Estimated by a model fitted to DFT

According to ML-estimated HSE06, interstitial N adjacent to an interstitial vanadium atom in gallium nitride GaN (remark: shallow levels aren't counted) has a transition level above valence band (+1/0) of 2.58 eV. According to surrogate HSE06, a nearest-neighbor Fe_{i}–H_{i} pair in Si (remark: shallow levels aren't counted) has a transition level above valence band (+1/0) of 0.05 eV. At the ML-HSE06 level, a nearest-neighbor Mg_{Hf}–Nb_{Hf} pair in ferroelectric orthorhombic HfO2 (remark: shallow levels aren't counted) shows a transition level above valence band (+1/-1) of 1.09 eV. At the ML-predicted HSE06 level, a nearest-neighbor Zn_{Al}–Na_{i} pair in alpha-Al2O3 (#167) (remark: shallow levels aren't counted) shows a transition level above valence band (+1/0) of 0.61 eV. At the ML-HSE06 level, a nearest-neighbor Be_{Zr}–Cd_{Zr} pair in monoclinic ZrO2 (remark: shallow levels aren't counted) shows a transition level above valence band (+1/0) of 0.62 eV. According to ML-estimated HSE06, a nearest-neighbor Au_{C}–Mn_{i} pair in diamond (C) (remark: shallow levels aren't counted) has a transition level above valence band (-1/-2) of 4.64 eV. According to ML-HSE06, a nearest-neighbor V_{In}–F_{i} pair in indium phosphide InP (remark: shallow levels aren't counted) has a transition level above valence band (+1/0) of 0.33 eV. At the estimated HSE06 level, a nearest-neighbor Mg_{Si}–Sb_{Si} pair in zinc-blende SiGe (ordered alloy) (remark: shallow levels aren't counted) shows a transition level above valence band (0/-1) of 0.11 eV. At the ML-HSE06 level, a nearest-neighbor Li_{Al}–V_{Al} pair in aluminum nitride AlN (remark: shallow levels aren't counted) shows a transition level above valence band (-3/-4) of 3.18 eV. At the estimated HSE06 level, interstitial Cr next to interstitial O in β-Ga2O3 (C2/m) (remark: shallow levels aren't counted) shows a transition level above valence band (+1/0) of 2.77 eV. According to surrogate HSE06, a nearest-neighbor La_{Si}–Re_{Si} pair in β-Si3N4 (#176) (remark: shallow levels aren't counted) has a transition level above valence band (+1/0) of 1.48 eV. According to ML-estimated HSE06, a nearest-neighbor K_{Zr}–Y_{Zr} pair in monoclinic hafnium zirconium oxide HfZrO4 (#7) (ordered alloy) (remark: shallow levels aren't counted) has a transition level above valence band (-1/-2) of 1.2 eV. At the surrogate HSE06 level, a nearest-neighbor F_{N}–Y_{B} pair in hexagonal BN (remark: shallow levels aren't counted) shows a transition level above valence band (-1/-2) of 5.03 eV. According to estimated HSE06, a nearest-neighbor C_{Ti}–Nb_{Sr} pair in antiferrodistortive SrTiO3 (remark: shallow levels aren't counted) has a transition level above valence band (+1/-1) of 3.33 eV. At the ML-estimated HSE06 level, a nearest-neighbor Sc_{Si}–Zr_{Si} pair in quartz (SiO2) (#154) (remark: shallow levels aren't counted) shows a transition level above valence band (0/-1) of 1.9 eV. At the estimated HSE06 level, a nearest-neighbor Mo_{Ga}–H_{i} pair in CuAu-I ordered InGaAs2 (#115) (ordered alloy) (remark: shallow levels aren't counted) shows a transition level above valence band (+2/+1) of 0.1 eV.